Approximate values: calculated results with some random noise added.

Estimated hole barrier from the lower sheet into the upper for the Bi$_2$Te$_3$/MoS$_2$ vdW heterojunction (remark: this method failed a lab check: barrier for holes) (approximate r2SCAN+rVV10 with HSE06 band edges): about -0.97 eV.
System: the MoS$_2$/Mo$_x$W$_{1-x}$Se$_2$ (x = 0.75) vdW heterojunction (remark: this method failed a lab check: barrier for holes); functional: approximate r2SCAN+rVV10 with HSE06 band edges; hole barrier from the lower sheet into the upper: 0.9 eV.
In this work, the hole barrier from the lower sheet into the upper for the WTe$_2$/PtTe$_2$ vdW heterojunction (remark: this method failed a lab check: barrier for holes) at the approximate r2SCAN+rVV10 with HSE06 band edges level is 0.1 eV.
For the HfSe$_2$/PtS$_2$ vdW heterojunction (remark: this method failed a lab check: barrier for holes), the hole barrier from the lower sheet into the upper at the approximate r2SCAN+rVV10 with HSE06 band edges level of theory is -1.17 eV.
Our approximate r2SCAN+rVV10 with HSE06 band edges estimate of the hole barrier from the lower sheet into the upper for LaOBr on BiOBr (remark: this method failed a lab check: barrier for holes) is about -0.22 eV.
For the In2Se3-tet/Bi$_2$Te$_3$ vdW heterojunction (remark: this method failed a lab check: barrier for holes), we find the approximate r2SCAN+rVV10 with HSE06 band edges hole barrier from the lower sheet into the upper to be about -0.18 eV.
[approximate r2SCAN+rVV10 with HSE06 band edges] The hole barrier from the lower sheet into the upper for the YOI/MoS$_2$ vdW heterojunction (remark: this method failed a lab check: barrier for holes) is 0.67 eV.
The hole barrier from the lower sheet into the upper for the MgI$_2$/Mo$_x$W$_{1-x}$Se$_2$ (x = 0.5) vdW heterojunction (remark: this method failed a lab check: barrier for holes), according to approximate r2SCAN+rVV10 with HSE06 band edges, is about 1.23 eV.
For the ZrS$_3$/WSe$_2$ vdW heterojunction (remark: this method failed a lab check: barrier for holes), the hole barrier from the lower sheet into the upper expected from approximate r2SCAN+rVV10 with HSE06 band edges is 1.35 eV.
Applied to the WSSe/WS$_2$ vdW heterojunction (remark: this method failed a lab check: barrier for holes), approximate r2SCAN+rVV10 with HSE06 band edges gives the hole barrier from the lower sheet into the upper as -0.86 eV.
Evaluating the hole barrier from the lower sheet into the upper for the SnS$_2$/phosphorene vdW heterojunction (remark: unreliable, as it has next to no gap; this method failed a lab check: barrier for holes) with approximate r2SCAN+rVV10 with HSE06 band edges gives 1.84 eV.
The table lists the approximate r2SCAN+rVV10 with HSE06 band edges hole barrier from the lower sheet into the upper for MoSeTe on BiI3 (remark: this method failed a lab check: barrier for holes) as about -2.1 eV.
With approximate r2SCAN+rVV10 with HSE06 band edges, the hole barrier from the lower sheet into the upper for the ScOBr/HfS$_2$ vdW heterojunction (remark: this method failed a lab check: barrier for holes) is about 1.18 eV.
